crystal; symmetry; functional; mh* [mₑ]
Ge₂P₂Se₆; No. 148; ML-r²SCAN+rVV10; 0.86
CsYbP2O7·2H2O; P21/c; ML-r²SCAN; 23.9
LaYAg₂SbPF₂; No. 1; ML-r²SCAN; 0.39
NiMo2O6; P42/mnm; ML-r²SCAN+U; 4.2
LiLuTeS; No. 160; ML-r²SCAN; 0.52
KAg(NO₃)₂ (potassium silver nitrate); No. 14; ML-r²SCAN; 10.5
Zr₂H₇N₃O₃; No. 81; ML-r²SCAN+rVV10; 2.60
CPN₃; No. 2; ML-r²SCAN; 2.41
CsKSiTeSe₂; No. 12; ML-r²SCAN+rVV10; 1.50
Li5AsSe4Br2; P3m1; ML-r²SCAN; 1.44
AgRu(MoO₄)₂; No. 12; ML-r²SCAN; 4.7
Bi8As8O23; P1; ML-r²SCAN+rVV10; 3.8
Cs₂Na₂Bi₃SbPd₂; No. 63; ML-r²SCAN+rVV10; 0.71
RbYMo2O8; P3m1; ML-r²SCAN; 5.9
lead mercury titanium oxide (PbHgTi₂O₆); No. 146; ML-r²SCAN; 1.47
Zn₂GaAsS₂; No. 36; ML-r²SCAN; 0.64
cesium strontium calcium bromide (Cs₂SrCaBr₆); No. 225; ML-r²SCAN+rVV10; 2.03
sodium indium neptunium bromide (NaIn₂NpBr₆); No. 146; ML-r²SCAN+rVV10; 18.0
KGaH₃BP₂O₁₀; No. 15; ML-r²SCAN; 7.2
calcium mercury oxide (CaHg₂O₃); No. 193; ML-r²SCAN; 1.76
lanthanum yttrium scandium selenide (LaY₂ScSe₆); No. 146; ML-r²SCAN+rVV10; 0.92
C30F30O4; P-1; ML-r²SCAN+rVV10; 8.6
Ag₃TeBr; No. 146; ML-r²SCAN+rVV10; 0.87
C8H18N2NiP2S2; P21/c; ML-r²SCAN+rVV10; 10.8